Learned estimates of DFT results (not first-principles results).

Cs2Th2As3 (P-1) by ML-r2SCAN meta-GGA -> shear modulus 11.3 GPa
Ir3Rh5 (P-6m2), (11-21) surface by ML-r2SCAN meta-GGA -> surface energy 2.50 J/m²
Pd (Fm-3m), dilute Nb solute by ML-r2SCAN meta-GGA -> heat of solution from its element -2.61 eV
Pbam Y4C5(010) on P42/nmc ZrO2(001) by ML-r2SCAN+rVV10 with HSE06 band edges (remark: this method failed a lab check) -> electron barrier 1.03 eV
BaHfSe3 (P21/c, #14) by ML-HSE06 hybrid DFT -> predicted band gap 1.23 eV
La6PS2Se3 (C2/m, #12) by ML-r2SCAN+rVV10 -> shear modulus 41.5 GPa
Ba2PtAu (P4/mmm) by ML-r2SCAN meta-GGA -> energy of formation -0.77 eV per atom
SrMgH4 (Cmcm), (100) surface, from the bulk band edges by ML-HSE06 hybrid DFT -> ionization potential 4.94 eV
tetragonal CuAu(101)/cubic Rb2O(100) Schottky contact by ML-r2SCAN+rVV10 with HSE06 band edges (remark: this method failed a lab check) -> electron barrier 2.10 eV
Zn0.3125Cd0.6875S0.25Se0.5625Te0.1875/In0.1875Al0.8125As0.1875Sb0.8125 on In0.25Al0.75Sb(001) by ML-HSE06 with spin–orbit coupling (remark: this method failed a lab check) -> electron barrier from the first layer into the second 0.98 eV
Cu2HfNa2Se4 (C2/m, #12), Hf-site vacancy, in the growth that favours it most by ML-r2SCAN+rVV10 with HSE06 band edges (remark: further charges may be stable) -> formation energy with Fermi level in mid gap 1.24 eV
amorphous Pd55Ge45 oxide by ML-r2SCAN with HSE06's shift (remark: a learned potential made the glass; this method failed a lab check) -> predicted Tauc gap 3.45 eV
C6H18F4O2P2Si (P21/c, #14) by ML-r2SCAN+rVV10 -> hole mass 15.5 m_e
amorphous Al88B12 oxynitride with 8% N by ML-r2SCAN+rVV10 (remark: a learned potential made the glass) -> density 3.05 g/cm³
Rb2Hf3USe3S15 (C2/m) by ML-r2SCAN+rVV10 -> bulk modulus 21.5 GPa
Ge(110)/TaB2 interface by ML-r2SCAN meta-GGA -> interface energy 1.27 J/m²
Ba5O9Ta2 (I4/mmm, #139) by ML-DFT (PBEsol) -> resistivity at 300 K 28.3 μΩ cm
Ag2AlBa (Cmcm, #63) by ML-r2SCAN meta-GGA -> predicted band gap 0.00 eV
Bi-II, dilute Co impurity by ML-r2SCAN+rVV10 -> heat of solution from its element 1.84 eV
Zr5GaBi (P63/mmc) by ML-r2SCAN meta-GGA -> shear modulus 50 GPa
InxGa1−xAs (x = 0.375)/AlAs heterojunction, strained to GaAs (001) by ML-HSE06 with spin–orbit coupling (remark: this method failed a lab check) -> hole barrier from the first layer into the second 0.72 eV
stack of two LuI3 monolayers by ML-r2SCAN+rVV10 (remark: this method failed a lab check) -> work of separation 0.185 J/m²
amorphous SiO2/HfO2 with an oxide layer of 75% V and 25% Ti by ML-r2SCAN meta-GGA (remark: a learned potential made the glass; this method failed a lab check; the HfO2 is largely crystalline) -> threshold shift -0.220 V
R3m BaTiO3(11-20) on Pna21 CdP2(010) by ML-r2SCAN+rVV10 with HSE06 band edges -> valence offset (film less substrate) -2.89 eV